Estimates, from a fitted model

# ML-estimated linear thermal expansion coefficient [10⁻⁶/K]
O4SnZr: 4.2
BaSr4Au2O8: 13.0
Cd3SSe2 (Cc): 4.0
Ba3CuO9Ta2: 9.5
Ba2MoS5: 15.9
CaGeLa4S9: 12.4
Al2CN3RbS: 16.8
Na0.94Ti0.43Ni0.57O2 (R-3m): 11.7
Na11Zn2Bi1.25Sb3.75: 27.6
Sr2SmNbO6: 8.6
As4Au (Aea2): 12.5
CrRh: 9.8
F15LaSr2Ti2: 10.5
CrCuS4: 11.2
Al4GdNb: 11.1
Ba2InO5Sc: 10.3